According to ML-DFT (r2SCAN), amorphous Si22Ti11.3O66.7 (remark: a learned potential made the glass) has a total dielectric constant (electronic + ionic) of 6.64. According to ML-DFT (r2SCAN), amorphous GeAsSe (atomic ratio Ge:As:Se = 41:12:47) (remark: a learned potential made the glass) has a total dielectric constant (electronic + ionic) of 16.3. According to ML-DFT (r2SCAN), amorphous Hf16Si9Ge8.3O66.7 (remark: a learned potential made the glass) has a total dielectric constant (electronic + ionic) of 10.2. According to ML-DFT (r2SCAN), amorphous Si21.9P6.3Al5O66.9 (remark: a learned potential made the glass) has a total dielectric constant (electronic + ionic) of 4.11. At the ML-DFT (r2SCAN) level, amorphous Sn26S15Ga59 (remark: a learned potential made the glass) shows a total dielectric constant (electronic + ionic) of 25.0. At the ML-DFT (r2SCAN) level, amorphous Al15.1Ti13.3Hf7.5O64.2 (remark: a learned potential made the glass) shows a total dielectric constant (electronic + ionic) of 17.2. According to ML-DFT (r2SCAN), amorphous W–In–Ga–O (13.9 at.% W, 11.7 at.% In, 6 at.% Ga and 68.4 at.% O) (remark: a learned potential made the glass) has a total dielectric constant (electronic + ionic) of 11.8. At the ML-DFT (r2SCAN) level, amorphous Al–Y–Ca–O–N (25.6 at.% Al, 10.8 at.% Y, 6.9 at.% Ca, 47 at.% O and 9.6 at.% N) (remark: a learned potential made the glass) shows a total dielectric constant (electronic + ionic) of 12.3.